# Approximate values from a learned model for materials that may not exist (not calculations)

Compound & Space group & System & Functional & Remark & Result \\
\hline
tetragonal Na$_{2}$SrPuF$_{8}$ (sodium strontium plutonium fluoride) & I$\bar{4}$m2, No. 119 & - & ML-r2SCAN meta-GGA & - & conduction-band effective mass 31 m₀ \\
hafnium silicate with a crystalline tantalum carbide overlayer, with 4.5 interfacial O atoms per nm² & - & - & ML-r2SCAN meta-GGA & a learned potential made the glass; this method failed a lab check & Φ$_{m}$,eff 5.79 eV \\
triclinic In$_{2}$BaGeSe$_{6}$ & P1, No. 1 & - & ML-HSE06 hybrid DFT & - & ε$_{∞}$ 6.26 \\
amorphous Ti46Si38Ta16 oxide & - & - & ML-HSE06 hybrid DFT & a learned potential made the glass & estimated bandgap with tail states 4.37 eV \\
Sc2Al6Cr3FeO18 & P1 & at 300 K & ML-r2SCAN+U & - & phonon thermal conductivity of the isotopically pure crystal 12.2 W m-1 K-1 \\
tetragonal SGeSb & P4/nmm, No. 129 & - & ML-r2SCAN+rVV10 & - & estimated bandgap energy 0.00 eV \\
cubic Fe-La-Al compound Fe$_{2}$LaAl & Fm$\bar{3}$m, No. 225 & (111) surface plane & ML-r2SCAN meta-GGA & - & surface energy σ 0.77 J/m^2 \\
trigonal ordered Zr$_{1.2}$Ti$_{0.8}$O & P3, No. 143 & - & ML-DFT (PBEsol) & - & bulk elastic modulus 174 GPa \\
Na2MgInPd8 & P-3m1 & - & ML-r2SCAN meta-GGA & - & bulk elastic modulus 102 GPa \\
ruthenium dioxide–germanium (111) interface & - & - & ML-r2SCAN meta-GGA & - & interface energy -1.75 J/m^2 \\
TaIr$_{3}$–cadmium telluride (110) interface & - & - & ML-r2SCAN with HSE06 band edges & this method failed a lab check & electron Schottky barrier 0.07 eV \\
amorphous Nb48Sr25Zn27 & - & - & ML-r2SCAN meta-GGA & a learned potential made the glass & density 5.59 g/cm³ \\